Predictions of a model fitted to DFT (not simulated directly)

With ML-hybrid DFT (HSE06), we obtain for $\mathrm{Se_{As}}$ in BaAs$_{2}$ (Pc, No. 7) (remark: further charges may be stable) a transition level below conduction band (+1/0) of 0.27 eV.
Calculations on $\mathrm{F_{O}}$ in Ba$_{2}$Bi$_{2}$O$_{7}$ (Imma, No. 74) with ML-hybrid DFT (HSE06) (remark: further charges may be stable) yield a transition level below conduction band (+1/0) of 0.00 eV.